# Properties predicted by machine learning for possibly hypothetical materials (not simulated directly)

At the ML-r2SCAN level, P3O7I(131) [Cmmm] (from the bulk band edges) shows an ionisation energy of 7.7 eV.
At the ML-r2SCAN level, amorphous Ti61As39 oxynitride with 20% N (remark: a learned potential made the glass) shows an estimated bandgap energy with band tails included of 2.1 eV.
At the ML-r2SCAN level, Ta10Ga4SiSn [Pbcm] shows an estimated Eg of 0.0 eV.
According to ML-r2SCAN+U and HSE06, SrCdF4 (strontium cadmium fluoride) [Cmc21] has an ε(0) of 10.
According to ML-HSE06, MnAs2Se4(11-26) [R-3m] (from the bulk band edges) has an ionisation energy of 5.2 eV.
At the ML model of a dielectric-dependent hybrid + SOC level, β-In0.5Ga1.5O3/β-Ga2O3 on β-Al1.25Ga0.75O3(−201) (remark: this method failed a lab check) shows a conduction band lineup (β-Ga2O3 measured from β-In0.5Ga1.5O3) of 0.3 eV.
According to ML-r2SCAN, Ni at infinite dilution in delta-elemental chromium has a solution energy E_sol (elemental solute reference) of 0.4 eV.
At the ML-r2SCAN+rVV10 level, a-Ta2O5-HfO2 (40 mol% HfO2, balance Ta2O5) (remark: a learned potential made the glass) shows a per-atom formation energy of -3.2 eV atom⁻¹.
At the ML-r2SCAN on a learned potential's paths level, vacancy-mediated oxygen self-diffusion in η-carbide-type Ti4Ni2O (path: the easiest) shows a migration energy ΔEm of 3.1 eV.
According to ML-r2SCAN, NaBI4 [C2/c] (remark: without LO-TO splitting) has a highest optical phonon frequency at Γ of 486 cm^-1.
According to ML-r2SCAN+rVV10, P63mc BeO(10-10) on P4/mmm K2PtCl4(111) (remark: this method failed a lab check) has an ideal work of separation (W_sep) of 0.4 J m⁻².
According to ML-r2SCAN+rVV10, bilayer CaBr2 (remark: this method failed a lab check) has a work of adhesion (Wad) of 0.17 J m⁻².